Machine-learning estimates, not calculations

Task: estimate the estimated HSE06 result for a complex of substitutional nickel on the hafnium sublattice and a vacant hafnium site in HfO2 (Pca21).
Answer: binding energy with pair and constituents neutral -0.04 eV

Task: estimate the ML-r2SCAN result for W_int [+4] in SiC (F-43m) (3C).
Answer: migration barrier 2.47 eV